Rough figures, taken from calculations and perturbed at random.

The table lists the approximate r2SCAN+rVV10 with HSE06 band edges Schottky barrier Φ$_{p}$ for the TaN(11-20) [P-62m]/tetragonal BaTiO$_{3}$(100) interface (remark: this method failed a lab check: a barrier's change between two metals on one substrate) as 2.50 eV.
We consider the O–Mg complex (O$_\text{i}$–Mg$_\text{Zn}$) in InGaZnO$_{4}$ (P2/m, #10, an ordered alloy), for which the approximate r²SCAN binding energy E$_{b}$ (isolated defects minus complex) for Mg$_\text{Zn}^{0}$ + O$_\text{i}^{2-}$ -> (Mg$_\text{Zn}$–O$_\text{i}$)$^{2-}$ is 0.1 eV.
When the O–S complex (O$_\text{i}$–S$_\text{O}$) in monoclinic HfO$_{2}$ (remark: S_O–O_i(+2) has rearranged away from the named sites; S_O–O_i(0) has rearranged away from the named sites) is treated with approximate HSE06, the (2+/0) level relative to the valence band maximum is 3.01 eV.
For the TaAs(001)/Bi$_{2}$TeO$_{6}$(010) interface (remark: this method failed a lab check: a barrier's change between two metals on one substrate), the approximate r2SCAN+rVV10 with HSE06 band edges Schottky barrier Φ$_{p}$ is about 3.0 eV.
Within the approximate r2SCAN+rVV10 approximation, the work per unit area to separate the interface into two free surfaces for a NiAl(110)/hexagonal MoS$_{2}$(0001) stack (remark: this method failed a lab check: work of separation) takes the value 0.08 J m-2.
Using approximate r2SCAN+rVV10, we find that the work per unit area to separate the interface into two free surfaces for a Pt$_{2}$Si$_{3}$(10-10)/cubic PbTiO$_{3}$(100) stack (remark: this method failed a lab check: work of separation) is 1.49 J m-2.
Approximate r²SCAN predicts the highest saddle-point energy for solute jumps for vacancy-mediated vanadium diffusion on the Au sublattice in Au to be 0.40 eV.
Next is the H–Ge complex (H$_\text{i}$–Ge$_\text{Y}$) in cubic Y$_{2}$O$_{3}$ (Ia-3, #206) (remark: some electrons of Ge_Y–H_i(-4) may be the host's own), where approximate HSE06 puts the metastable (3-/4-) level's depth below the conduction band minimum at -0.6 eV.
[approximate r²SCAN] The average segregation energy per defect for a Σ13(320) grain boundary in rhodium with nitrogen replacing the host atom at the compressed site is 0.3 eV.
The band offset VBM(Hg$_{0.1875}$Zn$_{0.8125}$Se) − VBM(MgS$_{0.4375}$Se$_{0.5625}$) that approximate HSE06+SOC assigns to Hg0.1875Zn0.8125Se/MgS0.4375Se0.5625 on InP(001) is about 1.13 eV.
For a system consisting of migration of the As$_\text{P}$–v$_\text{P}$ pair in GaP (-1 charge state), the approximate HSE06 highest saddle-point energy for solute jumps is 2.66 eV.
Note that the approximate HSE06+SOC band offset CBM(GaAs) − CBM(In$_{0.0625}$Ga$_{0.9375}$P$_{0.75}$Sb$_{0.25}$) for the interface of In$_{0.0625}$Ga$_{0.9375}$P$_{0.75}$Sb$_{0.25}$ with GaAs (substrate: GaAs(001)) is -0.02 eV.
For a system consisting of substitutional Ga on Ge or Si sites at the Si$_{0.5}$Ge$_{0.5}$/Ge(001) interface (1.55×10¹⁴ per cm²) (remark: the alloy is an ordered stand-in), the approximate HSE06 interface segregation energy with respect to a bulk-like site in Si$_{0.5}$Ge$_{0.5}$ is -0.2 eV.
According to approximate r2SCAN+rVV10, the work per unit area to separate the interface into two free surfaces for a CaCl$_{2}$(110)/SiO$_{2}$(100) [I-42d] stack equals 1.70 J m-2.
Evaluating the interface segregation energy with respect to a bulk-like site in Si$_{0.5}$Ge$_{0.5}$ for interstitial copper at the interface of Si$_{0.5}$Ge$_{0.5}$ grown on (001)-oriented germanium (1.55×10¹⁴ per cm²) (remark: another sort of site lies lower; the alloy is an ordered stand-in) with approximate r²SCAN gives 0.01 eV.
If you need the band offset CBM(AlInAs$_{2}$) − CBM(LiAlGe) for AlInAs$_{2}$(100) [zincblende (110)] grown on LiAlGe(110), approximate r2SCAN+rVV10 with HSE06 band edges gives about -0.06 eV.
Checked the approximate r²SCAN band offset shift (In$_{0.5}$Al$_{0.5}$As − InP) for substitutional Sc on the Al or In site at the In$_{0.5}$Al$_{0.5}$As/InP(001) heterointerface (0.72×10¹⁴ per cm²) and got 0.01 eV.
Going by approximate HSE06+SOC, the band offset VBM(CdSe$_{0.875}$Te$_{0.125}$) − VBM(AlAs$_{0.0625}$Sb$_{0.9375}$) for CdSe0.875Te0.125/AlAs0.0625Sb0.9375 on InAs(110) should be -1.0 eV.
